Calculated results with some random noise added

With approximate HSE06 hybrid DFT, we obtain for a defect pair of a fluorine dopant on an oxygen site and interstitial oxygen in HfO₂ (space group Pca2₁) (remark: the host may rearrange around F_O–O_i(+1); F_O–O_i(-1) has rearranged away from the named sites) a (1+/1-) transition level above the valence band of 2.03 eV.
With approximate HSE06 hybrid DFT, we obtain for a defect pair of a carbon dopant on an oxygen site and copper in an interstitial position in α-Al₂O₃ (space group R-3c) (remark: C_O–Cu_i(+8) may not be converged; C_O(+6) may not be converged; a level of C_O–Cu_i may be missing) an E_b (positive means attraction) for E_F at the VBM of -3.8 eV.
With approximate HSE06 hybrid DFT, we obtain for a defect pair of a beryllium dopant on an aluminum site and a silicon dopant on an aluminum site in wurtzite AlN (space group P6₃mc) a (1+/0) donor level above the valence band of 0.19 eV.